# Predictions of a model fitted to DFT (not first-principles results)

Within ML-HSE06 with spin–orbit coupling, a Ge₀.₅₆₂₅Si₀.₄₃₇₅/Ge₀.₂₅Si₀.₇₅ heterostructure on a (110) Ge substrate (remark: this method failed a lab check) is found to have a CBM of Si₀.₇₅Ge₀.₂₅ relative to Si₀.₄₃₇₅Ge₀.₅₆₂₅ of -0.20 eV.
a Ga₀.₉₃₇₅Al₀.₀₆₂₅N/Ga₀.₈₇₅In₀.₁₂₅N heterostructure on a (0001) GaN substrate was studied in ML-HSE06 with spin–orbit coupling (remark: this method failed a lab check), where its CBM of In₀.₁₂₅Ga₀.₈₇₅N relative to Al₀.₀₆₂₅Ga₀.₉₃₇₅N equals -0.43 eV.
Within ML-HSE06 with spin–orbit coupling, In0.5Ga0.5As/In0.0625Al0.9375As0.9375P0.0625 on GaAs(110) (remark: this method failed a lab check) is found to have a CBM of In₀.₀₆₂₅Al₀.₉₃₇₅As₀.₉₃₇₅P₀.₀₆₂₅ relative to In₀.₅Ga₀.₅As of 0.39 eV.
Within ML-HSE06 with spin–orbit coupling, Al0.3125Ga0.6875N/Mg0.0625Zn0.9375O on GaN(0001) (remark: this method failed a lab check) is found to have a CBM of Mg₀.₀₆₂₅Zn₀.₉₃₇₅O relative to Al₀.₃₁₂₅Ga₀.₆₈₇₅N of -0.66 eV.
InAs0.25P0.75/In0.875Ga0.125As on GaSb(110) was studied in ML-HSE06 with spin–orbit coupling (remark: this method failed a lab check), where its CBM of In₀.₈₇₅Ga₀.₁₂₅As relative to InAs₀.₂₅P₀.₇₅ equals -0.24 eV.
InAs0.375P0.625/In0.0625Ga0.9375Sb on InAs(001) was studied in ML-HSE06 with spin–orbit coupling (remark: this method failed a lab check), where its CBM of In₀.₀₆₂₅Ga₀.₉₃₇₅Sb relative to InAs₀.₃₇₅P₀.₆₂₅ equals 0.57 eV.
an InSb/Al₀.₂₅In₀.₇₅P heterostructure on a (001) InP substrate was studied in ML-HSE06 with spin–orbit coupling (remark: this method failed a lab check), where its CBM of In₀.₇₅Al₀.₂₅P relative to InSb equals 0.26 eV.
Si0.46875Ge0.4375Sn0.09375/Si on Si0.1875Ge0.8125(001) was studied in ML-HSE06 with spin–orbit coupling (remark: this method failed a lab check), where its CBM of Si relative to Si₀.₄₆₈₇₅Ge₀.₄₃₇₅Sn₀.₀₉₃₇₅ equals -0.59 eV.
Hg0.6875Cd0.3125S/CdSe on InP(001) was studied in ML-HSE06 with spin–orbit coupling (remark: this method failed a lab check), where its CBM of CdSe relative to Hg₀.₆₈₇₅Cd₀.₃₁₂₅S equals 0.65 eV.
Within ML-HSE06 with spin–orbit coupling, a Ga₀.₅₆₂₅In₀.₄₃₇₅Sb/AlSb₀.₇₅As₀.₂₅ heterostructure on a (001) ZnTe substrate (remark: this method failed a lab check) is found to have a CBM of AlAs₀.₂₅Sb₀.₇₅ relative to In₀.₄₃₇₅Ga₀.₅₆₂₅Sb of 0.40 eV.
a GaSb₀.₇₅As₀.₂₅/Ga₀.₇₅Al₀.₂₅As heterostructure on a (001) InAs substrate was studied in ML-HSE06 with spin–orbit coupling (remark: this method failed a lab check), where its CBM of Al₀.₂₅Ga₀.₇₅As relative to GaAs₀.₂₅Sb₀.₇₅ equals -0.19 eV.
Within ML-HSE06 with spin–orbit coupling, an In₀.₄₃₇₅Ga₀.₅₆₂₅As₀.₄₃₇₅Sb₀.₅₆₂₅/Ga₀.₃₁₂₅In₀.₆₈₇₅P heterostructure on a (001) InP substrate (remark: this method failed a lab check) is found to have a CBM of In₀.₆₈₇₅Ga₀.₃₁₂₅P relative to In₀.₄₃₇₅Ga₀.₅₆₂₅As₀.₄₃₇₅Sb₀.₅₆₂₅ of 0.03 eV.